Machine-learning estimates for real and hypothetical materials

Calculations on the Pt(111)/N-terminated TaN(112̄1) (ε-TaN type) interface with ML-r²SCAN+rVV10 (remark: this method failed a lab check) yield a work of separation of 3.32 J/m². With ML-r²SCAN+rVV10, we obtain for the Sr(111)/B-terminated aluminium diboride-type VB₂(0001) interface (remark: this method failed a lab check) a work of separation of 2.96 J/m². With ML-r²SCAN+rVV10, we obtain for Ni(111) on RhSi(110) (FeSi structure) (remark: this method failed a lab check) a work of separation of 3.71 J/m². Calculations on the Ru(0001)/berlinite-type AlPO₄(101̄2) interface with ML-r²SCAN+rVV10 (remark: this method failed a lab check) yield a work of separation of 1.01 J/m². With ML-r²SCAN+rVV10, we obtain for the AgMg(110)/In₂O₃(0001) (corundum type) interface (remark: this method failed a lab check) a work of separation of 1.82 J/m². Calculations on the Bi(0001)/cubic perovskite-type KTaO₃(110) interface with ML-r²SCAN+rVV10 (remark: this method failed a lab check) yield a work of separation of 0.30 J/m². With ML-r²SCAN+rVV10, we obtain for the AgMg(110)/tugarinovite-type WO₂(111) interface (remark: this method failed a lab check) a work of separation of 1.59 J/m². With ML-r²SCAN+rVV10, we obtain for Pb(001) on SrHfO3(001) (orthorhombic perovskite structure) (remark: this method failed a lab check) a work of separation of 0.55 J/m². With ML-r²SCAN+rVV10, we obtain for the Pd(111)/K-terminated cubic perovskite-type KMgF₃(001) interface (remark: this method failed a lab check) a work of separation of 0.42 J/m². With ML-r²SCAN+rVV10, we obtain for the Pb(001)/thortveitite-type Y₂Si₂O₇(110) interface (remark: this method failed a lab check) a work of separation of 0.42 J/m². Calculations on the Fe(110)/rock salt-type LiF(001) interface with ML-r²SCAN+rVV10 (remark: this method failed a lab check) yield a work of separation of 0.40 J/m². Calculations on Pd(111) on HfSiO4(100) (zircon structure) with ML-r²SCAN+rVV10 (remark: this method failed a lab check) yield a work of separation of 1.01 J/m².